Estimates for ideal, clean interfaces

Within estimated r²SCAN+rVV10, the Cmc21 MoP2(010)/Fm-3m Pd(100) interface is found to have a work of separation (WoS) of 3.57 J/m2.